| Compound | Symmetry | Theory | Result |
|---|---|---|---|
| BSc | I4$_{1}$/amd, tetragonal | ML-r²SCAN | plasma energy in r2SCAN 3.44 eV |
| Co$_{4}$Pt$_{2}$Sc$_{3}$Si$_{9}$ | Amm2, orthorhombic | ML-r²SCAN | plasma energy in r2SCAN 3.59 eV |
| Au$_{4}$CaLaMg$_{2}$ | R$\bar{3}$m, rhombohedral | ML-r2SCAN, from the Fermi surface | mean plasma frequency 4.86 eV |
| O$_{2}$Se$_{5}$Tm$_{5}$ | C2/m, monoclinic | ML-r²SCAN | plasma frequency 1.83 eV |
| TaIr3Si2 | P4/mmm | ML-r²SCAN | plasma frequency 5.84 eV |
| SeTa$_{6}$V$_{5}$ | Immm, orthorhombic | ML-r²SCAN | plasma frequency 2.60 eV |
| Cu$_{3}$Pd$_{3}$Pt | R$\bar{3}$, rhombohedral | ML-r²SCAN | plasma frequency 3.72 eV |
| Au$_{2}$Hf$_{12}$Ni$_{5}$Th$_{5}$ | Amm2, orthorhombic | ML-r²SCAN | plasma frequency 2.27 eV |
| Ag$_{8}$BiCuSe$_{19}$Ta$_{6}$ | I$\bar{4}$, tetragonal | ML-r2SCAN+rVV10 | plasma frequency 0.57 eV |
| AlIn$_{4}$Mg$_{3}$ | I4/mmm, tetragonal | ML-r²SCAN | plasma frequency 8.23 eV |
| AgAu$_{3}$Pd$_{2}$S$_{2}$Te$_{4}$ | P2$_{1}$/m, monoclinic | ML-r2SCAN+rVV10 | plasma frequency 2.25 eV |
| Ge$_{2}$Ni$_{3}$S$_{2}$ | R$\bar{3}$m, rhombohedral | ML-r²SCAN | plasma frequency 3.22 eV |
| Ni$_{4}$PtZn$_{3}$ | R$\bar{3}$m, rhombohedral | ML-r²SCAN | plasma frequency 4.71 eV |
| La2TiRh3As4 | P-4m2 | ML-r²SCAN | plasma frequency 2.65 eV |
| AlCoCrSi | F$\bar{4}$3m, cubic | ML-r²SCAN | plasma frequency 2.93 eV |
| Ir$_{2}$MgNb | Fm$\bar{3}$m, cubic | ML-r²SCAN | plasma frequency 4.54 eV |
| Li$_{6}$N$_{3}$Pt$_{2}$ | Amm2, orthorhombic | ML-r2SCAN, from the Fermi surface | mean plasma frequency 3.55 eV |
| In$_{4}$IrPtSn$_{2}$ | Amm2, orthorhombic | ML-r²SCAN | plasma frequency 4.66 eV |
| CCoPSr | P4/nmm, tetragonal | ML-r²SCAN | plasma frequency 2.99 eV |
| C$_{3}$La$_{16}$NSb$_{4}$Se$_{8}$ | I4/mmm, tetragonal | ML-r2SCAN+rVV10 | plasma frequency 2.56 eV |
| Hf2MgSc2MnAlTe | P4mm | ML-r²SCAN | plasma frequency 2.43 eV |
| CGa$_{6}$Zr$_{10}$ | Cmcm, orthorhombic | ML-r²SCAN | plasma frequency 2.09 eV |
| Nb$_{14}$SiSnTh$_{7}$Ti$_{8}$ | F$\bar{4}$3m, cubic | ML-r²SCAN | plasma frequency 2.31 eV |
| AgIn$_{2}$Pd$_{2}$Y | P$\bar{3}$m1, trigonal | ML-r²SCAN | plasma frequency 5.74 eV |
| Hf8NbTe7Se32 | C2/m | ML-r²SCAN | plasma frequency 0.72 eV |
| BaHf$_{2}$MgRh | Cmcm, orthorhombic | ML-r2SCAN+rVV10, from the Fermi surface | mean plasma frequency 2.68 eV |
| Co$_{2}$IrNi$_{6}$ | C2/m, monoclinic | ML-r²SCAN | plasma frequency 4.90 eV |
| Cu$_{3}$MoO$_{3}$ | R$\bar{3}$m, rhombohedral | ML-r²SCAN | plasma frequency 2.85 eV |
| GeO$_{2}$SbY$_{4}$ | P2/m, monoclinic | ML-r2SCAN+rVV10 | plasma frequency 2.98 eV |
| Heusler AlNi$_{2}$Sc | - | ML-r²SCAN | plasma frequency 5.65 eV |
| Al$_{6}$Pt$_{5}$Rh | Cmmm, orthorhombic | ML-r²SCAN | plasma frequency 6.63 eV |
| BiO$_{6}$PdRu | P4$_{2}$nm, tetragonal | ML-r²SCAN | plasma frequency 1.28 eV |